Machine-learning estimates for real and hypothetical materials (not first-principles results):

Cu<sub>2</sub>Ta<sub>4</sub>O<sub>11</sub> (C2/c, No. 15) by ML-r²SCANh -> ε<sub>s</sub> 53.5
K2Y3BO4N2 (R-3m) by ML-r²SCAN -> ε<sub>s</sub> 12.1
Co<sub>3</sub>TaTe<sub>3</sub>Se (R3m, No. 160) by ML-r²SCAN and r²SCAN+rVV10 -> ε<sub>s</sub> 12.3
Mg2NiSi2O7 (P-421m) by ML-r²SCAN+U, with HSE06's ε∞ -> ε<sub>s</sub> 5.71
CsTlCr<sub>2</sub>O<sub>8</sub> (P31c, No. 159) by ML-r²SCAN+U and HSE06 -> ε<sub>s</sub> 7.8
CaZn<sub>3</sub>Cl<sub>8</sub> (Cm, No. 8) by ML-r²SCAN -> ε<sub>s</sub> 5.79
CaY<sub>2</sub>IrO<sub>6</sub> (P2<sub>1</sub>/c, No. 14) by ML-PBEsol+U -> ε<sub>s</sub> 18.9
CaNi<sub>2</sub>Fe(VO<sub>4</sub>)<sub>3</sub> (Imma, No. 74) by ML-r²SCAN+U and PBEsol+U -> ε<sub>s</sub> 15.0
Ta<sub>9</sub>Al<sub>3</sub>WN<sub>20</sub> (P2<sub>1</sub>, No. 4) by ML-r²SCANh -> ε<sub>s</sub> 27.4
Fe<sub>2</sub>YNb<sub>10</sub>O<sub>19</sub> (C2, No. 5) by ML-PBEsol -> ε<sub>s</sub> 22.1
BaY2O4 (Cmcm) by ML-r²SCAN -> ε<sub>s</sub> 19.4
BaVSi<sub>2</sub>O<sub>6</sub> (I4/m, No. 87) by ML-r²SCAN+U, with HSE06's ε∞ -> ε<sub>s</sub> 8.4
Al<sub>4</sub>As<sub>3</sub>P (Pmm2, No. 25) by ML-r²SCAN and r²SCAN+rVV10 -> ε<sub>s</sub> 10.2
Al<sub>2</sub>Ge<sub>2</sub>O<sub>7</sub> (P4<sub>3</sub>2<sub>1</sub>2, No. 96) by ML-r²SCAN -> ε<sub>s</sub> 7.8
Ir<sub>2</sub>O<sub>3</sub> (Pnma, No. 62) by ML-r²SCANh -> ε<sub>s</sub> 15.2
C<sub>12</sub>H<sub>10</sub>N<sub>6</sub> (P-1, No. 2) by ML-r²SCAN -> ε<sub>s</sub> 3.87